Approximate values: calculated results with some random noise added.

At the approximate HSE06 + SOC level, the barrier height for holes going from MgSe to Cd₀.₈₇₅Mg₀.₁₂₅S for MgSe/Cd0.875Mg0.125S on CdS(001) is -0.08 eV.
Using approximate PBE0, we find that the double donor level (2+/+) above E_v for the complex formed by a substitutional C impurity at the O site and a Cu interstitial in α-quartz silica (P3₂21, No. 154) is 0.66 eV.
Here the unrelaxed work of separation for a crystalline niobium nitride gate electrode on a-Al₂O₃, with 7 O/nm² at the interface (remark: a learned potential made the glass) is given by approximate DFT (r2SCAN) as 3.90 J/m2.
The approximate DFT (r2SCAN) functional places the impurity energy at the interface relative to the Si interior for O_i at the Si₀.₅Ge₀.₅/Si(110) heterointerface (0.6×10¹⁴ per cm²) (remark: the alloy is an ordered stand-in) at about -0.2 eV.
If approximate DFT (r2SCAN) is used for Cd incorporated on Ga or In sites at the In₀.₅Ga₀.₅As/InP(001) heterojunction interface (1.43×10¹⁴ per cm²), the resulting partition energy in In₀.₅Ga₀.₅As relative to InP is about -0.31 eV.
The E_bind for (N_{O}–Sc_{Hf})•••• from N_{O}••••• + Sc_{Hf}′ (positive = bound) obtained with approximate DFT (r2SCAN) for N on O's site next to Sc on Hf's site in HfZrO4 (Pc, an ordered alloy) (remark: the host may rearrange around N_O–Sc_Hf(+4); the host may rearrange around N_O(+5); N_O(+5) may not be converged) is 1.73 eV.
Modelling B incorporated on Al or Ga sites at the Al₀.₂₅Ga₀.₇₅As/GaAs(001) heterojunction interface (1.56×10¹⁴ per cm²) with approximate hybrid DFT (HSE06), one finds that the dopant energy at the interface relative to that in bulk Al₀.₂₅Ga₀.₇₅As is -0.05 eV.
The table lists the approximate r²SCAN+rVV10 work of separation (WoS) for Cu(111) on Si-ended Mo5Si3(110) (W5Si3 structure) as 2.9 J/m2.
For B incorporated on Al or Ga sites at the Al₀.₅Ga₀.₅As/GaAs(001) heterojunction interface (1.56×10¹⁴ per cm²), approximate hybrid DFT (HSE06) gives the dopant energy at the interface relative to that in bulk GaAs as 0.0 eV.
The predicted impurity energy at the interface relative to the Si interior for Na_i at the Si₀.₇₅Ge₀.₂₅/Si(001) heterointerface (1.69×10¹⁴ per cm²) (remark: the alloy is an ordered stand-in), using approximate DFT (r2SCAN), is about -0.11 eV.
The approximate hybrid DFT (HSE06) value of the triple donor level (3+/2+) below E_c for Ga on Al's site next to a vacancy of N in wurtzite AlN (P63mc) is 4.42 eV.
The short answer is that the approximate hybrid DFT (HSE06) impurity energy at the interface relative to the Si interior for C in place of Ge or Si at the interface of Ge on Si(001) (1.69×10¹⁴ per cm²) is -0.03 eV.
Entry for the complex formed by a substitutional Si impurity at the As site and a substitutional Te impurity at the As site in gallium arsenide (GaAs): approximate hybrid DFT (HSE06) E_bind for p-type limit, E_F = E_v (positive = bound) = about -0.2 eV.
